Surrogate-model predictions

P63/mcm Zr5Al3C(10-10) on F-43m TiPtGe(100) / ML-estimated r²SCAN+rVV10 (remark: this method failed a lab check: work of separation) / interfacial work of separation: 3.04 J/m²
P6/mmm LaGa2(10-11) on Cmcm NiB(110) / ML-estimated r²SCAN+rVV10 / interfacial work of separation: 2.9 J/m²
PdGe (101)/FeNi3 (100) junction / ML-estimated r²SCAN+rVV10 / interfacial work of separation: 3.87 J/m²
NbSe2 (0001)/ZrSi (001) junction / ML-estimated r²SCAN+rVV10 / interfacial work of separation: 1.44 J/m²